Machine-learning estimates, not calculations

rutile TiO2, interstitially diffusing Ni with charge +3
functional: ML-estimated HSE06
long-range migration barrier: 1.09 eV

SiC (F-43m), +1 state of Ru interstitial, 3C
functional: estimated r2SCAN
activation energy for migration: 2.1 eV

germanium, Ru in interstitial configuration with charge +1
functional: surrogate r2SCAN
migration enthalpy: 0.56 eV

GeO2, interstitially diffusing Fe in charge state +1, α-quartz
functional: ML-estimated HSE06
activation energy for migration: 0.23 eV

Rh (Fm-3m), vacancy-mediated tellurium diffusion, fcc, on Rh's site, paired with a vacancy of Rh
functional: surrogate r2SCAN
kinetic barrier to long-range diffusion: 1.86 eV

GaP (F-43m), vacancy-mediated As diffusion, zinc-blende, on P's site, paired with a vacancy of P, charge +1
functional: ML-predicted r2SCAN
migration energy: 2.78 eV

orthorhombic Si2N2O, +3 state of Mn atom at an interstitial site
functional: ML-estimated r2SCAN
long-range migration barrier: 0.58 eV

ZnTe (F-43m), vacancy-mediated Sc diffusion, zinc-blende, on Zn's site, paired with a vacancy of Zn, charge -1
functional: estimated r2SCAN
kinetic barrier to long-range diffusion: 1.41 eV

ZrO2 (P21/c), +3 state of diffusing Ta interstitials, monoclinic
functional: surrogate r2SCAN
activation energy for migration: 2.44 eV

Al2O3 (C2/m), Mo_i(0), θ-phase
functional: estimated HSE06
hopping barrier for long-range diffusion: 0.45 eV

bcc Nb, substitutional P on the Nb sublattice diffusing with a Nb vacancy
functional: ML-estimated r2SCAN
kinetic barrier to long-range diffusion: 1.14 eV

ZnS (F-43m), Pd_int in the +2 charge state, zinc-blende
functional: ML-predicted r2SCAN
migration energy: 0.76 eV

NiSi2 (Fm-3m), substitutional Se on the Si sublattice diffusing with a Si vacancy, fluorite-type
functional: ML-estimated r2SCAN
activation energy for migration: 1.64 eV

BeO (P63mc), S_O bound to a nearest-neighbour O vacancy in the 0 charge state, wurtzite
functional: ML-r2SCAN
migration barrier: 5.19 eV

CaF2 (Fm-3m), migration of interstitial Ni, fluorite-type, charge +1
functional: estimated r2SCAN
migration barrier: 1.55 eV

SnO2 (P42/mnm), substitutional Fe on the Sn sublattice diffusing with a Sn vacancy in the 0 charge state, rutile
functional: ML-estimated HSE06
migration barrier: 3.52 eV

bulk 2H-WSe2, 0 state of Ru on interstitial sites
functional: surrogate r2SCAN
migration energy: 1.46 eV

monoclinic HfO2, Sc(i) in charge state +3
functional: ML-predicted r2SCAN
activation energy for migration: 2.48 eV

InP (F-43m), diffusing N interstitials in charge state +2, zinc-blende
functional: surrogate HSE06
activation energy for migration: 1.65 eV

Ga2O3 (C2/m), migration of interstitial He, β-phase, charge 0
functional: estimated HSE06
hopping barrier for long-range diffusion: 0.54 eV

cuprite Cu2O, interstitial Zn in charge state +2
functional: ML-estimated r2SCAN
hopping barrier for long-range diffusion: 0.4 eV

C, Re_C + V_C complex, q = 0, diamond-cubic
functional: ML-estimated r2SCAN
migration barrier: 8.53 eV

YOF, interstitial Fe atoms with charge 0, rhombohedral
functional: ML-predicted HSE06
diffusion barrier: 1.85 eV

In2O3 (Ia-3), As migration by the interstitial mechanism, bixbyite, charge +1
functional: surrogate r2SCAN
migration barrier: 1.07 eV

zinc-blende GaAs, interstitial C atoms, q = +2
functional: ML-predicted r2SCAN
kinetic barrier to long-range diffusion: 1 eV

GaSb (F-43m), Ge(i) carrying total charge +2, zinc-blende
functional: ML-estimated r2SCAN
migration barrier: 1.08 eV

La2O3, interstitial Se atoms carrying total charge +2, hexagonal
functional: estimated r2SCAN
migration barrier: 1.28 eV

silicon, As interstitial carrying total charge 0
functional: ML-estimated HSE06
diffusion barrier: 0.3 eV

zinc-blende ZnSe, vacancy-mediated As_Zn (V_Zn partner) with charge -1
functional: ML-predicted r2SCAN
migration barrier: 1.84 eV

bulk hexagonal BN, Bi(i) in charge state +1
functional: ML-predicted HSE06
migration barrier: 0.36 eV

Sc2O3, Mo_i(+3), bixbyite
functional: ML-estimated r2SCAN
migration barrier: 2.28 eV

AlN (P63mc), vacancy-mediated P diffusion, wurtzite, on Al's site, paired with a vacancy of Al, charge -1
functional: ML-estimated r2SCAN
migration enthalpy: 3.66 eV